Values estimated by a neural network for materials that may not exist (not simulated directly).

At the ML-r2SCAN meta-GGA level, Ti3OCl (R-3) shows a N(EF) of 0.480 per eV per atom.

According to ML-HSE06 hybrid DFT, AgPb2Cl5 (C2/c) has a n of 2.11.